compound & symmetry & functional & interband part of Im ε(ω) at a photon energy of 1.5 eV \\
\hline
AlIn2 & No. 189 & ML-r²SCAN & 36.3 \\
Ba2CaLa & P4mm & ML-r²SCAN & 17.7 \\
Ba2Ca3Ga10Ru15 & Cmmm & ML-r²SCAN & 20.4 \\
Zr2IrGe2 & C2/m & ML-r²SCAN & 23.0 \\
ZrAuZn11 & No. 12 & ML-r²SCAN & 27.4 \\
HfCoSi & No. 62 & ML-r²SCAN & 26.0 \\
Y3Mg2Co4 & No. 164 & ML-r²SCAN & 24.6 \\
Mg2ScCu9Ni9 & No. 59 & ML-r²SCAN & 25.3 \\
Co5Zn2PdB2 & No. 127 & ML-r²SCAN & 26.0 \\
LaY3Ga8RuRh3 & No. 2 & ML-r²SCAN & 24.4 \\
Pt5Sn4 & No. 193 & ML-r²SCAN & 24.1 \\
LaMg5Ag2 & No. 71 & ML-r²SCAN & 20.8 \\
YPtIn4 & No. 63 & ML-r²SCAN & 34.5 \\
CaCo2SiC & No. 63 & ML-r²SCAN & 18.9 \\
VCr3Ru4 & No. 139 & ML-r²SCAN & 47.4 \\
RhZn2 & No. 62 & ML-r²SCAN & 22.7 \\